# A fitted model's guesses for possibly hypothetical materials (not simulated directly)

When the PbSb₂S₄ bilayer is calculated with ML-r2SCAN+rVV10 (remark: this method failed a lab check), the work of separation is 0.290 J/m².

We ran an ML model of a dielectric-dependent hybrid+SOC on AgTaO3/PbTiO3 on LSAT(001) (remark: this method failed a lab check) and found that its hole barrier from the first layer into the second is -0.49 eV.

We ran ML-r²SCAN on Sr6YScFe2N8 [Ima2] and found that its mean lattice thermal conductivity with one isotope of each element at 300 K by the Boltzmann equation in r2SCAN is 2.87 W/(m K).

When Yb₂MgO₄(101̄) surface [C2/m] (from the bulk band edges) is calculated with ML-HSE, the ionization energy is 6.49 eV.

We ran ML-r2SCAN+rVV10 on the titanium nitride (001)/lanthanum indate (100) (orthorhombic perovskite type) interface (remark: this method failed a lab check) and found that its work of separation is 1.86 J/m².

We ran ML-r²SCAN on Sc₃Ru₂Ni₄(001) surface [P1̄] and found that its surface energy is 2.10 J/m².

When SmPt₃B [P4mm] is calculated with ML-r²SCAN (remark: 4f levels left out), the estimated band gap is 0.00 eV.

We ran ML-r2SCAN+rVV10 on BaCaTe₂ [Fmm2] and found that its formation energy is -1.94 eV per atom.

We ran ML-r²SCAN on Nb₂RuPt [Pmm2] and found that its estimated band gap is 0.00 eV.

We ran ML-r²SCAN on Mn₃Fe₆Pt₄WC₂ [R3m] and found that its estimated band gap is 0.00 eV.

When W7Se10S12 [P1] is calculated with ML-r2SCAN+rVV10, the shear modulus is 20.1 GPa.

When Am₄Zr₃TiO₁₄ [R3̄m] is calculated with ML-r2SCAN+U, the bulk modulus is 182 GPa.